Estimated by a model fitted to DFT

compound, symmetry, system, functional, migration barrier [eV]
In2O3, No. 206, "vacancy-mediated Ba diffusion on the In sublattice, bixbyite, q = -4", estimated HSE06, 2.44